Estimates, from a fitted model

# ML-estimated formation enthalpy [eV/atom]; ML-estimated Debye temperature [K]
RuTaO4 is -2.2 477
Pb15WO17 is -1.3 171
BaYb2O4 [Pnma] is -3.6 353
KSe is -1.1 188
Ba6HoGe9 is -0.70 219
Ti4Cd [P63/mmc] is -0.02 356
Na6Y4Cu3O12 is -2.4 467
Ti2Ge3O10 is -2.5 635
SrAg1.4Si2.6 [I4/mmm] is -0.27 352
ScBr is -1.5 248
RuAl4 is -0.45 465
Cs3AsI6 is -1.1 99.0
RbFeAuCl6 is -1.1 140
PdIr8 is 0.02 378
RbCl2Br is -1.2 131
Mn0.48Ni15.52S7 is -0.35 352
BaNaMgB2F11 is -3.6 336
YZrRhO5 is -2.9 490
Dy2S2IBr is -2.2 173
H3Pb is 0.31 165
CsCu2AgTe3 is -0.39 145
Ru2P25 is -0.26 540
Ce2SeO2 is -3.4 313
TiBr is -1.1 227
Gd2Ti1.2Ce0.8O7 is -3.7 444
SeSnH6 [P-1] is 0.11 202
CuNiS is -0.33 304
CsTcO4 is -1.8 170
SrBi is -0.9 156
Sr2Sc4Tl3H3O11 is -2.6 318
TiGaF2 is -2.4 379
SrTi(BO3)2 [R-3] is -3.1 545